Output of a DFT surrogate for possibly hypothetical materials (not simulated directly)

Within ML-r2SCAN+rVV10, bilayer FeGa2S4 (remark: this method failed a lab check) is found to have a work of adhesion (W_ad) of 0.263 J/m2. Within ML-r2SCAN+U, CuScO3 [Pnma, #62] (300 K) is found to have a phonon thermal conductivity of the isotopically pure crystal of 8.5 W m-1 K-1.